Inset: hafnium zirconium carbide (Hf0.95Zr0.05C0.967); ML-estimated shear modulus G = 205 GPa.